Approximate values: calculated results with some random noise added.

At the approximate r²SCAN+rVV10 with HSE06 band edges level, the ΔE$_{c}$ (Mo$_{0.75}$W$_{0.25}$S$_{2}$ relative to WSe$_{2}$) for a Mo$_{x}$W$_{1-x}$S$_{2}$ (x = 0.75)/WSe$_{2}$ heterobilayer is -0.6 eV.
Based on approximate r²SCAN+rVV10 with HSE06 band edges, the ΔE$_{v}$ (MgAl$_{2}$Se$_{4}$ relative to Mo$_{0.5}$W$_{0.5}$Se$_{2}$) for a Mo$_{x}$W$_{1-x}$Se$_{2}$ (x = 0.5)/MgAl$_{2}$Se$_{4}$ heterobilayer (remark: this method failed a lab check: barrier for holes) is estimated at -0.43 eV.
In the approximate r²SCAN with HSE06 band edges description of Ta3Ir on amorphous ZrO2 (remark: a learned potential made the glass; doubtful), the Schottky barrier Φ$_{p}$ is 3.75 eV.
The ΔE$_{c}$ (C relative to BaSnF$_{6}$) for a film of cubic C(111) on rhombohedral BaSnF6(11-20), according to approximate r²SCAN+rVV10 with HSE06 band edges, is about 1.2 eV.
In the approximate HSE06 hybrid DFT description of C on N's site next to C on Si's site in β-Si3N4 (P63/m), the metastable E(−/2−) - E$_{VBM}$ is about 4.44 eV.
For Zr migration by the vacancy mechanism in HfO2 (Pca21, polar orthorhombic, on Hf's site, paired with a vacancy of Hf, charge -4) (remark: The r2SCAN search in 96 sites also met a path whose top is at only about 2.3 eV), approximate r2SCAN meta-GGA gives the energy at the top of the highest solute-atom jump as about 3.31 eV.
Approximate HSE06 hybrid DFT | N on O's site next to Si on Hf's site in HfZrO4 (Pc, an ordered alloy) (remark: N_O–Si_Hf(+4) has rearranged away from the named sites) | E(4+/3+) - E$_{VBM}$ | 1.94 eV
The approximate PBE0 E(2+/+) - E$_{VBM}$ for a carbon-for-aluminum substitution (CAl) in α-alumina (R-3c, rhombohedral) is about 0.87 eV.
